Output of a DFT surrogate for possibly hypothetical materials (not first-principles results)

Formula  Symmetry  Functional  Mean electron effective mass [electron masses]
RbGdMgSe3  No. 146  ML-HSE06 with spin–orbit coupling  7
Cd2GePb6S12  No. 152  ML-r2SCAN+rVV10  0.6
Ba2La2MgH2O6  No. 14  ML-r²SCAN  2.3
HgTaF6  No. 148  ML-r²SCAN  2.7
BeAlVSiO4(PO4)  P3  ML-r2SCAN+U  1.6
ZnZrSe2S  P-3m1  ML-HSE06 with spin-orbit coupling where it matters  0.6
Tl2VS4  No. 62  ML-r2SCAN+rVV10  2.2
Gd7LuTa8O32  No. 82  ML-r²SCAN  5
Ba2Cu2CoO2S2  I4/mmm  ML-r²SCAN  1.9
CdHfMoO6  P42nm  ML-r²SCAN  2.0
Fr6SeF4  Cmcm  ML-r2SCAN+rVV10  0.3
Al2Te2IBr  No. 150  ML-r2SCAN+rVV10  0.5